# Predictions of a model fitted to DFT for real and hypothetical materials (not first-principles results)

With ML-r2SCAN + SOC, we obtain for Cs₂Cd₂O₃ (space group C2/m, no. 12) a r2SCAN-calculated gap including spin-orbit effects of 1.33 eV.

Calculations on RbLi₂Po₂Ge₂Br₉ (space group P1, no. 1) with ML-r2SCAN + SOC yield a r2SCAN-calculated gap including spin-orbit effects of 1.15 eV.

Calculations on RbCd₃CuHg₂Cl₁₂ (space group P-1, no. 2) with ML-r2SCAN + SOC yield a r2SCAN-calculated gap including spin-orbit effects of 1.13 eV.

Calculations on C₁₂H₁₂N₂O₂S (space group P-1, no. 2) with ML-r2SCAN + SOC yield a r2SCAN-calculated gap including spin-orbit effects of 2.73 eV.

With ML-r2SCAN + SOC, we obtain for Zr₆SiBr₁₂ (space group R-3, no. 148) a r2SCAN-calculated gap including spin-orbit effects of 0.56 eV.

With ML-r2SCAN + SOC, we obtain for K₆H₅I (space group C2/m, no. 12) a r2SCAN-calculated gap including spin-orbit effects of 4.14 eV.

Calculations on Na2RbYCl6 (space group P4mm) with ML-r2SCAN + SOC yield a r2SCAN-calculated gap including spin-orbit effects of 5.61 eV.

With ML-r2SCAN + SOC, we obtain for SrMgSbBr (space group R-3m, no. 166) a r2SCAN-calculated gap including spin-orbit effects of 1.67 eV.

Calculations on Si₃PH₉ (space group P2₁/c, no. 14) with ML-r2SCAN + SOC yield a r2SCAN-calculated gap including spin-orbit effects of 4.48 eV.

With ML-r2SCAN + SOC, we obtain for K₃Ag₂LiTeO₆ (space group Cc, no. 9) a r2SCAN-calculated gap including spin-orbit effects of 1.82 eV.

Calculations on In2Ga3O6N (space group Imm2) with ML-r2SCAN + SOC yield a r2SCAN-calculated gap including spin-orbit effects of 1.43 eV.

Calculations on C18H4Ti2O4 (space group P21/c) with ML-r2SCAN + SOC yield a r2SCAN-calculated gap including spin-orbit effects of 1.16 eV.

With ML-r2SCAN + SOC, we obtain for NH4Cd2ClF4 (space group Pmmn) a r2SCAN-calculated gap including spin-orbit effects of 3.61 eV.

Calculations on TiTa2O7 (space group P-1) with ML-r2SCAN + SOC yield a r2SCAN-calculated gap including spin-orbit effects of 2.94 eV.

With ML-r2SCAN + SOC, we obtain for La(SeO3)Cl (space group Pnma) a r2SCAN-calculated gap including spin-orbit effects of 4.94 eV.

With ML-r2SCAN + SOC, we obtain for Ba6Sc3Ga3Sn2Se21 (space group P-1) a r2SCAN-calculated gap including spin-orbit effects of 1.24 eV.

With ML-r2SCAN + SOC, we obtain for CuAg₂SbF₁₃ (space group Pm, no. 6) a r2SCAN-calculated gap including spin-orbit effects of 0.66 eV.

Calculations on CaLa₂Te₄ (space group Cmcm, no. 63) with ML-r2SCAN + SOC yield a r2SCAN-calculated gap including spin-orbit effects of 0.88 eV.

With ML-r2SCAN + SOC, we obtain for MgBeSe₂ (space group Cm, no. 8) a r2SCAN-calculated gap including spin-orbit effects of 3.26 eV.

With ML-r2SCAN + SOC, we obtain for Rb₂Cd₃Ga₂Ge₂Se₈S (space group C2/m, no. 12) a r2SCAN-calculated gap including spin-orbit effects of 1.85 eV.

With ML-r2SCAN + SOC, we obtain for SrPbU₂O₈ (space group R-3m, no. 166) a r2SCAN-calculated gap including spin-orbit effects of 1.81 eV.

Calculations on Fr2CsYBr6 (space group C2/m) with ML-r2SCAN + SOC yield a r2SCAN-calculated gap including spin-orbit effects of 4.67 eV.

Calculations on LaCeAl₂O₆ (space group R32, no. 155) with ML-r2SCAN + SOC yield a r2SCAN-calculated gap including spin-orbit effects of 1.17 eV.

With ML-r2SCAN + SOC, we obtain for Rb₂LaF₅ (space group Pnma, no. 62) a r2SCAN-calculated gap including spin-orbit effects of 7.39 eV.

Calculations on N₂S₇F₆ (space group P-1, no. 2) with ML-r2SCAN + SOC yield a r2SCAN-calculated gap including spin-orbit effects of 2.55 eV.

Calculations on Pb₂Pa₂O₇ (space group Cmmm, no. 65) with ML-r2SCAN + SOC yield a r2SCAN-calculated gap including spin-orbit effects of 2.11 eV.

With ML-r2SCAN + SOC, we obtain for Ca₆Cr₂As₂PdSe₁₁ (space group C2, no. 5) a r2SCAN-calculated gap including spin-orbit effects of 0.51 eV.

With ML-r2SCAN + SOC, we obtain for ordered CsSn₀.₅Ge₀.₅Se₂ (space group Cm, no. 8) a r2SCAN-calculated gap including spin-orbit effects of 1.83 eV.

Calculations on Na₃La₂Mg₃ScTe₃O₁₈ (space group P-1, no. 2) with ML-r2SCAN + SOC yield a r2SCAN-calculated gap including spin-orbit effects of 3.61 eV.

With ML-r2SCAN + SOC, we obtain for BaSrB₂O₅ (space group P2₁/c, no. 14) a r2SCAN-calculated gap including spin-orbit effects of 5.01 eV.

With ML-r2SCAN + SOC, we obtain for CsYBi₂SeS₆ (space group C2, no. 5) a r2SCAN-calculated gap including spin-orbit effects of 1.43 eV.

With ML-r2SCAN + SOC, we obtain for C₂H₂BF₃IN (space group P2₁/c, no. 14) a r2SCAN-calculated gap including spin-orbit effects of 3.11 eV.